| crystal | space group | case | method | remark | result |
|---|---|---|---|---|---|
| trigonal FePdGaO<sub>6</sub> | P-31c | - | ML-r2SCAN+U | - | SOC-corrected formation energy -1.1 eV atom⁻¹ |
| VNi6Zn | P4/mmm | - | ML-r²SCAN | - | ε″ (interband, 3 eV) 15 |
| triclinic ordered TaSi<sub>0.4</sub>Ge<sub>0.6</sub>Pt | P-1 | - | ML-r²SCAN | - | average interband ε₂ between 800 and 2500 nm 31 |
| orthorhombic Cs<sub>2</sub>Hg<sub>3</sub>S<sub>4</sub> | Ibam | - | ML-r²SCAN | - | electron polaron mass 0.5 m0 |
| tetragonal BaIr<sub>2</sub>Si<sub>2</sub> | I4/mmm | - | ML-r²SCAN | - | ρλ along the worst axis 34 ×10⁻¹⁶ Ω m² |
| monoclinic Pd<sub>2</sub>Mo<sub>2</sub>C<sub>3</sub> | C2/m | - | ML-r²SCAN | - | ε″ (interband, 1 eV) 38 |
| monoclinic Rb<sub>2</sub>CeAcSe<sub>4</sub> | P2/m | - | ML-r2SCAN+rVV10 | - | energy offset of the next same-spin conduction band 0.0 eV |
| tetragonal CsBiCdTe<sub>3</sub> | P4<sub>1</sub>22 | - | ML-r2SCAN+rVV10 | - | predicted E<sub>g</sub>^dir (with SOC) 0.8 eV |
| orthorhombic Li<sub>12</sub>MgAlAsO<sub>10</sub> | Pna2<sub>1</sub> | - | ML-r²SCAN | - | predicted band gap volume deformation potential -0.5 eV |
| monoclinic SiS<sub>2</sub> (silicon disulfide) | P2<sub>1</sub>/c | P dopant on a S site (PS) | ML-r2SCAN with HSE06 band edges | further charges may be stable | (0/1-) defect level below the bottom of the conduction band 1.8 eV |
| tetragonal Sr<sub>2</sub>CaMoO<sub>6</sub> | I4/m | - | ML-HSE06 | - | electronic polarizability volume 17 Å³ per formula unit |
| hexagonal YCo<sub>6</sub>Ge<sub>4</sub> | P-6m2 | - | ML-r²SCAN | - | reflectance at 650 nm 53 % |
| Sc5Ni2Sn | I4/mcm | - | ML-r²SCAN | - | Fermi-level spin polarization 11 % |
| monoclinic Pt<sub>5</sub>Zn<sub>2</sub>Al<sub>2</sub> | C2/m | - | ML-r²SCAN | - | elastic modulus c<sub>13</sub> 137 GPa |
| triclinic C<sub>12</sub>H<sub>8</sub>ClN<sub>3</sub>OS | P-1 | - | ML-r2SCAN+rVV10 shifted to the HSE06 gap | - | maximum theoretical PV efficiency for a 0.5-micrometer-thick absorber (direct absorption only) 1 % |
| triclinic C<sub>4</sub>H<sub>8</sub>AlF<sub>4</sub>N<sub>5</sub> | P-1 | - | ML-r2SCAN+rVV10 | - | cohesive energy 4.6 eV atom⁻¹ |
| Cu2SnO4 | R-3m | at 300 K | ML-r2SCAN+U | - | phonon frequency at which cumulative κ<sub>lat</sub> reaches 50% of the total 61 cm⁻¹ |
| Ta6Sn2GeO21 | P-42m | - | ML-r2SCAN+rVV10 | - | cell volume per atom 12 Å^3/atom |
| MnRuGa12 | Amm2 | - | ML-r²SCAN | - | ρ·λ 30 ×10⁻¹⁶ Ω m² |
| monoclinic RbTlFeAlVO<sub>5</sub>(AsO<sub>4</sub>) | C2/m | - | ML-r2SCAN+U | - | maximum local magnetic moment 4 μ_B |
| orthorhombic BaNi<sub>2</sub>Al | Pmmn | - | ML-r²SCAN | - | resistivity–mean free path product along the best axis 14 ×10⁻¹⁶ Ω m² |
| cubic SiSb<sub>4</sub>Se<sub>8</sub> | F-43m | - | ML-r2SCAN+rVV10 and r2SCAN | - | highest thickness coupling coefficient k_t² 0.5 % |
| Y3PdAl3Ge2 | P-62m | - | ML-r²SCAN | - | average interband ε₂ between 800 and 2500 nm 19 |
| tetragonal Cu<sub>2</sub>MoSe<sub>4</sub> | I-42m | antisite Cu on the Mo sublattice (CuMo), in the growth that favours it most | ML-r2SCAN+rVV10 with HSE06 band edges | further charges may be stable | formation energy E<sub>f</sub> of the defect with charge 0 for a Fermi level at the top of the valence band 1.6 eV |
| NiGa contact on Si(110), with segregated P | - | - | ML-r2SCAN with HSE06 band edges | this method failed a lab check | Schottky barrier Φ<sub>p</sub> 0.8 eV |
| orthorhombic Ca<sub>2</sub>BiInS<sub>5</sub> | Cmc2<sub>1</sub> | - | ML-r2SCAN shifted to the HSE06 gap + spin-orbit coupling | - | index of refraction along c at a wavelength of 589 nm 3.1 |
| orthorhombic Al<sub>4</sub>Si<sub>3</sub>O<sub>12</sub> | Cmmm | - | ML-r²SCAN | - | Young's modulus of elasticity 338 GPa |
| hexagonal Mg<sub>2</sub>Mn<sub>3</sub>O<sub>8</sub> | P6<sub>3</sub>mc | - | ML-r2SCAN+U | - | vibrational free energy F<sub>vib</sub> at T = 600 K -2 meV/atom |
| monoclinic In<sub>2</sub>Ga<sub>2</sub>SiTe<sub>4</sub> | C2 | - | ML-r2SCAN shifted to the HSE06 gap + spin-orbit coupling | - | RI (long-wavelength limit) 3.3 |
| monoclinic Ag<sub>2</sub>CdSnSeS<sub>3</sub> | Cm | Li dopant on a Cd site (LiCd), in the growth that favours it most | ML-r2SCAN+rVV10 with HSE06 band edges | further charges may be stable | formation energy E<sub>f</sub> of the defect with charge -1 for a Fermi level at the top of the valence band 0.9 eV |
| Li3OBr | Pm-3m | - | ML-r2SCAN shifted to the HSE06 gap | - | Abbe number V<sub>d</sub> 39 |
| tetragonal YCu<sub>2</sub>PtN | P4/mmm | - | ML-r²SCAN | - | K/G 2.8 |